Rough figures, taken from calculations and perturbed at random.

In approximate r2SCAN with hybrid band edges, the conduction band offset (Ta₀.₆P₀.₄O₂.₅ relative to GaN) associated with a-Ta₀.₆P₀.₄O₂.₅ deposited on GaN (remark: a learned potential made the glass; this method failed a lab check: barrier for electrons) is 1.59 eV.
Q: What is the approximate r2SCAN+rVV10 with HSE06 band edges n-type Schottky barrier for cubic PbTe (110) contacted by hexagonal Ti₅Si₃ (101̄0) (remark: this method failed a lab check: a barrier's change between two metals on one substrate)? A: about -0.44 eV.
For cubic MgSe (100) contacted by cubic Mo₃Ge (100) (remark: this method failed a lab check: a barrier's change between two metals on one substrate), the n-type Schottky barrier expected from approximate r2SCAN+rVV10 with HSE06 band edges is 0.3 eV.
The value we adopt for the approximate r2SCAN with HSE06 band edges n-type Schottky barrier of an YSn₃ contact to GaAs (110) (remark: this method failed its lab check) is about 0.4 eV.
[approximate r2SCAN+rVV10 with HSE06 band edges] The n-type Schottky barrier for cubic PbS (110) contacted by TiSi₂ (010) (Cmcm) (remark: this method failed a lab check: a barrier's change between two metals on one substrate) is 0.20 eV.
The approximate r2SCAN+rVV10 with HSE06 band edges functional places the n-type Schottky barrier for Cmcm ZrGe2(021) on R-3m RbLaSe2(0001) (remark: this method failed a lab check: a barrier's change between two metals on one substrate) at about 2.7 eV.
For LaCu2 on InP(001) (remark: this method failed its lab check), we find the approximate r2SCAN with HSE06 band edges n-type Schottky barrier to be -0.04 eV.
The approximate r2SCAN with HSE06 band edges number for the n-type Schottky barrier of a Ni₂Si contact to Si (001), with segregated In (remark: this method failed its lab check) is 0.2 eV.
The short answer is that the approximate r2SCAN+rVV10 with HSE06 band edges n-type Schottky barrier for tetragonal ScVO₄ (101) contacted by L12 VIr₃ (110) (remark: this method failed a lab check: a barrier's change between two metals on one substrate) is about 0.32 eV.
With approximate r2SCAN+rVV10 with HSE06 band edges, the n-type Schottky barrier for the ZrSiTe/1L MoTe₂ junction (remark: this method failed a lab check: a barrier's change between two contacts, against spectra) is about 0.9 eV.
